Surrogate-model predictions for possibly hypothetical materials (not simulated directly).

With ML-r2SCAN+rVV10, we obtain for hexagonal Ti$_{3}$SiC$_{2}$(0001) on top of cubic Rb$_{2}$S(110) (remark: this method failed a lab check) a work per unit area to separate the interface into two free surfaces of 1.42 J/m².

Calculations on amorphous C$_{0.58}$Sr$_{0.42}$ (mass density 2.861 g cm⁻³) with ML-r2SCAN meta-GGA (remark: a learned potential made the glass) yield a static dielectric constant of 14.9.

With ML-r2SCAN+rVV10 with HSE06 band edges, we obtain for WSSe monolayer (Se side down) on a Pd(110) electrode (remark: this method failed a lab check) an n-type SBH of 1.23 eV.

With ML-r2SCAN meta-GGA, we obtain for AgCuPtO4 [C2/m] a ħω_p of 1.25 eV.

With ML-r2SCAN meta-GGA, we obtain for trigonal Y$_{2}$MnNi$_{3}$ (0001) [P$\bar{3}$m1] a surface formation energy of 1.40 J/m².

With ML-r2SCAN meta-GGA, we obtain for amorphous Si$_{0.52}$La$_{0.3}$Ca$_{0.12}$B$_{0.06}$O$_{1.7}$ (remark: a learned potential made the glass) a static dielectric constant of 10.9.

With ML-r2SCAN+rVV10, we obtain for MoSe$_{2}$ monolayer on an AuIn$_{2}$(111) electrode an unrelaxed work of separation W$_{sep}$ of 0.44 J/m².

With ML-r2SCAN+rVV10, we obtain for a neutral missing S atom in orthorhombic GaCrS$_{3}$ [Pnma] (S-rich) a ΔE$_{f}$ of 2.86 eV.

Calculations on amorphous Sn$_{0.52}$Zn$_{0.41}$Ga$_{0.07}$O$_{1.55}$ with ML-r2SCAN+rVV10 (remark: a learned potential made the glass) yield a Young modulus of 118 GPa.

With ML-r2SCAN meta-GGA, we obtain for orthorhombic Ti$_{5}$Al$_{3}$ [Cmmm] an estimated E$_{gap}$ of 0.00 eV.

With ML-r2SCAN meta-GGA, we obtain for monoclinic Eu$_{2}$Mg$_{3}$H$_{10}$ [C2/m] a bulk elastic modulus of 47.5 GPa.

Calculations on monoclinic La$_{2}$Te$_{3}$ [P2$_{1}$/m] with ML-r2SCAN+rVV10 yield an effective mass of electrons of 0.57 m_0.

With ML-r2SCAN meta-GGA, we obtain for an isolated Ag solute atom in fcc Pt a solution energy E$_{sol}$ (elemental solute reference) of 0.06 eV.

With ML-r2SCAN meta-GGA, we obtain for amorphous silicon titanium oxynitride (Si$_{0.93}$Ti$_{0.07}$O$_{0.412}$N$_{1.059}$) (remark: a learned potential made the glass) a static dielectric constant of 8.2.

With ML-HSE06 on a learned potential's paths, we obtain for In vacancy migration in cubic In$_{4}$As$_{3}$P [P$\bar{4}$3m] (ion charge: 3, path: the easiest) an activation barrier for hopping of 1.64 eV.

With ML-r2SCAN+rVV10, we obtain for P42/mnm FeF2(001) on Pm-3m RbCaF3(100) (remark: this method failed a lab check) a work per unit area to separate the interface into two free surfaces of 1.16 J/m².

Calculations on cubic CaF$_{2}$(110) on top of cubic LaSe(100) with ML-r2SCAN+rVV10 (remark: this method failed a lab check) yield a work per unit area to separate the interface into two free surfaces of 0.81 J/m².

With ML-r2SCAN+U+rVV10 on a learned potential's paths, we obtain for Cl vacancy migration in trigonal TlCrSnCl$_{6}$ [P312] (ion charge: -1, path: the easiest) an activation barrier for hopping of 0.46 eV.

Calculations on the AlAs–In$_{0.0625}$Ga$_{0.9375}$As$_{0.625}$Sb$_{0.375}$ heterointerface, strained to GaAs (001) with ML-HSE06+SOC (remark: this method failed a lab check) yield a valence band lineup (first layer measured from the second layer) of -1.19 eV.

Calculations on tin in copper at 450 K with ML-r2SCAN meta-GGA yield a Gibbs free energy of grain boundary segregation of -0.63 eV.

Calculations on antisite S on the Ga sublattice in tetragonal AgGaS$_{2}$ [I4/mcm] with ML-r2SCAN+rVV10 with HSE06 band edges (remark: further charges may be stable) yield an ε(−/0) − E$_{v}$ of 0.66 eV.

Calculations on tetragonal In$_{2}$AlP$_{3}$ (116) [I$\bar{4}$m2] with ML-r2SCAN meta-GGA yield a surface formation energy of 0.84 J/m².

Calculations on hexagonal Ca$_{2}$Ti$_{3}$O$_{8}$ [P6$_{3}$mc] with ML-r2SCAN meta-GGA yield a r2SCAN electronic dielectric constant of 4.47.

With ML-r2SCAN with HSE06 band edges, we obtain for the GdB$_{6}$/O-terminated diamond(100) contact (remark: this method failed a lab check; 4f levels left out) an n-type SBH of 3.07 eV.

Calculations on orthorhombic Ta$_{2}$MoFC$_{2}$ (010) [Cmcm] with an ML model of the study of adsorption in HSE06+D4 (starting from r2SCAN's structures) yield a HSE06-D4 E$_{ad}$ of N of 0.20 eV.

With ML-r2SCAN+rVV10, we obtain for WSn$_{3}$(001) (I4/mmm) on top of monoclinic B$_{4}$C(010) (remark: this method failed a lab check) a work per unit area to separate the interface into two free surfaces of 2.88 J/m².

With ML-r2SCAN+rVV10, we obtain for cubic RbAu(110) on top of trigonal Si$_{3}$N$_{4}$(10$\bar{1}$0) (remark: this method failed a lab check) a work per unit area to separate the interface into two free surfaces of 1.64 J/m².

Calculations on triclinic BaNa$_{3}$Mg$_{2}$P$_{3}$ [P1] with ML-r2SCAN meta-GGA yield an average lattice thermal conductivity κ$_{L}$ at 300 K without isotope scattering (Boltzmann transport equation, r2SCAN) of 1.84 W/m-K.

With ML-DD-RSH-CAM, we obtain for substitutional Ge on the As site in trigonal Ca$_{3}$Cu$_{2}$Zn$_{2}$As$_{4}$ [P$\bar{3}$m1] (remark: further charges may be stable) an ε(−/0) − E$_{v}$ of 0.00 eV.

Calculations on amorphous indium zinc gallium oxide (Zn/(In+Zn+Ga) = 0.22, Ga/(In+Zn+Ga) = 0.07) with ML-r2SCAN+rVV10 (remark: a learned potential made the glass) yield a Young modulus of 107 GPa.

Calculations on amorphous Ti36Sr23Al23La18 oxide with ML-r2SCAN+rVV10 (remark: a learned potential made the glass) yield a formation energy per atom (E$_{form}$) of -3.42 eV per atom.

With ML-r2SCAN+rVV10, we obtain for an isolated Ge solute atom in hexagonal As [P6$_{3}$/mmc] a solution energy E$_{sol}$ (elemental solute reference) of 0.19 eV.